Estimated by a model fitted to DFT

hexagonal dysprosium(0001) grown on gallium selenide (0001) (P63/mmc)
functional: surrogate r2SCAN+rVV10
remark: this method failed a lab check: work of separation
interface separation energy: 1.5 J m⁻²

cubic niobium monoxide (110) grown on bcc chromium(100)
functional: surrogate r2SCAN+rVV10
interface separation energy: 1.9 J m⁻²

cubic PdCu3(100) grown on tetragonal AlInP2(001) [zincblende (100)]
functional: surrogate r2SCAN+rVV10
remark: this method failed a lab check: work of separation
interface separation energy: 2 J m⁻²

tantalum monoboride (111)/cerium(111) interface
functional: surrogate r2SCAN+rVV10
remark: this method has passed no lab check, and failed one on pairs that react
work of interfacial separation per unit area: 3.6 J m⁻²

monoclinic tantalum diantimonide (20-1) grown on NaCl-type neodymium antimonide (100)
functional: surrogate r2SCAN+rVV10
interface separation energy: 1 J m⁻²

trigonal zirconium ditelluride (0001) grown on TiSi2-type RuAl2(001)
functional: surrogate r2SCAN+rVV10
remark: this method failed a lab check: work of separation
interface separation energy: 0.8 J m⁻²

tetragonal TiGa3(112) grown on B2 HoMg(110)
functional: surrogate r2SCAN+rVV10
interface separation energy: 2.4 J m⁻²

zinc-blende beryllium telluride (100) grown on cubic aluminum arsenide (100)
functional: surrogate r2SCAN+rVV10
interface separation energy: 2 J m⁻²

kagome CoSn(20-21) grown on α-Ti3AlC2(0001)
functional: surrogate r2SCAN+rVV10
interface separation energy: 3.9 J m⁻²

Cmcm YSi(111) on Fm-3m Pd(110)
functional: surrogate r2SCAN+rVV10
interface separation energy: 3.9 J m⁻²

C2/m Ni3Sn4(100) on P6/mmm FeSn(20-21)
functional: surrogate r2SCAN+rVV10
interface separation energy: 2.4 J m⁻²

hexagonal Ti3Se4(10-10) grown on cubic SrPd2(111)
functional: surrogate r2SCAN+rVV10
interface separation energy: 1.7 J m⁻²

orthorhombic chrome carbide (001) grown on cubic tetrairon nitride (100)
functional: surrogate r2SCAN+rVV10
interface separation energy: 5.7 J m⁻²

hexagonal LaCu2(0001) grown on hexagonal yttrium diboride (10-11)
functional: surrogate r2SCAN+rVV10
interface separation energy: 2.7 J m⁻²

cubic TbHg(110) grown on tetragonal Ba2OTe(001)
functional: surrogate r2SCAN+rVV10
remark: this method failed a lab check: work of separation
interface separation energy: 0.7 J m⁻²

face-centered cubic silver(100) grown on hexagonal NdGa2(10-12)
functional: surrogate r2SCAN+rVV10
interface separation energy: 1.9 J m⁻²

P6/mmm SrAg5(0001) on Pcca BiGaO3(010)
functional: surrogate r2SCAN+rVV10
remark: this method failed a lab check: work of separation
interface separation energy: 1.5 J m⁻²

I-42d AgAlSe2(101) on Pm-3m BaSnO3(110)
functional: surrogate r2SCAN+rVV10
interface separation energy: 1.6 J m⁻²

P-3m1 Co2AlSi2(0001) on I-42d CuPN2(100)
functional: surrogate r2SCAN+rVV10
remark: this method failed a lab check: work of separation
interface separation energy: 2.4 J m⁻²

P63/mcm Zr5Si3(0001) on P63/mmc Ti2GaN(0001)
functional: surrogate r2SCAN+rVV10
interface separation energy: 4.3 J m⁻²

rhombohedral Ti5Al2C3(0001) grown on B2 TbMg(100)
functional: surrogate r2SCAN+rVV10
interface separation energy: 3 J m⁻²

Fm-3m Pt(100) on Pnma FeB(110)
functional: surrogate r2SCAN+rVV10
interface separation energy: 4.6 J m⁻²

P3121 IrGe4(10-11) on Pm-3n Cr3Si(100)
functional: surrogate r2SCAN+rVV10
interface separation energy: 3.4 J m⁻²

orthorhombic Nb3B4(001) grown on cubic Laves phase NdPt2(110)
functional: surrogate r2SCAN+rVV10
interface separation energy: 3.8 J m⁻²

cubic Mo3Ga(110) grown on cubic rubidium bromide (100)
functional: surrogate r2SCAN+rVV10
remark: this method failed a lab check: work of separation
interface separation energy: 0.7 J m⁻²

perovskite potassium tantalate (110) grown on orthorhombic strontium zirconate (001)
functional: surrogate r2SCAN+rVV10
interface separation energy: 3 J m⁻²

hcp osmium(0001) grown on trigonal calcium magnesium nitride (0001)
functional: surrogate r2SCAN+rVV10
remark: this method failed a lab check: work of separation
interface separation energy: 1.6 J m⁻²

chalcopyrite magnesium germanium phosphide (001) grown on orthorhombic tetraindium triselenide (010)
functional: surrogate r2SCAN+rVV10
interface separation energy: 0.6 J m⁻²

Pm-3m CoGa(110) on P-3m1 Ba3MgNb2O9(11-20)
functional: surrogate r2SCAN+rVV10
remark: this method failed a lab check: work of separation
interface separation energy: 1.2 J m⁻²

hcp osmium(10-11) grown on hexagonal hafnium diboride (11-20)
functional: surrogate r2SCAN+rVV10
interface separation energy: 5 J m⁻²

calcium titanate (001)/rhodium(001) interface
functional: surrogate r2SCAN+rVV10
remark: this method failed a lab check: a work of adhesion's change between two substrates
work of interfacial separation per unit area: 1.5 J m⁻²

Td-WTe2(001) grown on tetragonal pentatungsten trisilicide (110)
functional: surrogate r2SCAN+rVV10
interface separation energy: 1.1 J m⁻²